At the ML-r2SCAN level, the (10-10) surface plane of Sr3MgPdO6 (space group R-3c, rhombohedral) shows an ionisation energy of 3.41 eV.